Rb2IF (space group P4/nmm) | ML-r²SCAN+rVV10 shifted to the HSE06 gap | Δn(λ → ∞) 0.0140
NiCdAs2O7 (space group C2) | ML-r²SCAN+U | ZPVE 71.7 meV/atom